Surrogate-model predictions (not calculations).

- rhombohedral Ca3Zn8P in R3m, rhombohedral: ML-DFT (r2SCAN) Fermi-level density of states 0.328 per eV per atom
- tetragonal Y2Pt3AgSi4 in P-4m2, tetragonal: ML-DFT (r2SCAN) Fermi-level density of states 0.345 per eV per atom
- tetragonal Nb2Ni in P4/nmm, tetragonal: ML-DFT (r2SCAN) Fermi-level density of states 0.86 per eV per atom
- monoclinic Ba2RuGa7 in P2/m, monoclinic: ML-DFT (r2SCAN) Fermi-level density of states 0.453 per eV per atom